Surrogate-model predictions

Calculations on FeP2 (010) (Pnnm) covered by NbAs (001) (I41md) with ML-r2SCAN+rVV10 (remark: this method failed a lab check: work of separation) yield an interfacial work of separation of 4.11 J/m2.
Calculations on Im-3m Cr(110) on I-42d SiO2(001) with ML-r2SCAN+rVV10 (remark: this method failed a lab check: work of separation) yield an interfacial work of separation of 2.61 J/m2.
With ML-r2SCAN+rVV10, we obtain for B2O3 (01-11) (P3121) covered by Ni3P (100) (I-4) (remark: this method failed a lab check: work of separation) an interfacial work of separation of 0.57 J/m2.
Calculations on OsSi (100) (P213) covered by MgSc2S4 (100) (Fd-3m) with ML-r2SCAN+rVV10 yield an interfacial work of separation of 1.47 J/m2.
With ML-r2SCAN+rVV10, we obtain for the In2O3 (110) (bixbyite type)/Na (110) interface (remark: this method failed a lab check: a work of adhesion's change between two substrates) an interfacial work of separation of 1.67 J/m2.
Calculations on Cmcm SrSn(001) on Imma BaAg2(121) with ML-r2SCAN+rVV10 yield an interfacial work of separation of 1.29 J/m2.
With ML-r2SCAN+rVV10, we obtain for CuBS2 (101) (I-42d) covered by Au (110) (Fm-3m) (remark: this method failed a lab check: work of separation) an interfacial work of separation of 1.52 J/m2.
Calculations on Cu2SnTe3 (121) (Imm2) covered by PrB6 (111) (Pm-3m) with ML-r2SCAN+rVV10 yield an interfacial work of separation of 0.74 J/m2.